Machine-learning estimates, not calculations

{"compound": "HfO2", "space_group": "P21/c", "system": "Te migration by the interstitial mechanism, monoclinic, charge +2", "method": "estimated hybrid DFT (HSE06)", "migration barrier [eV]": 2.51}
{"compound": "4H-silicon carbide", "system": "pair made of substitutional S on the C site and a Li interstitial defect", "method": "surrogate hybrid DFT (HSE06)", "binding energy (positive if they attract) (Fermi level at mid-gap) [eV]": -0.82}